Predictions of a model fitted to DFT for real and hypothetical materials (not simulated directly)

monoclinic potassium lead magnesium oxide (K2PbMgO4) in P2/m, (100) surface, from the bulk band edges by ML-DFT-HSE06 → valence band maximum below the vacuum level 4.0 eV
orthorhombic intermetallic ScInAl in Cmcm by ML-DFT-r2SCAN → ρ(300 K) 21 μΩ-cm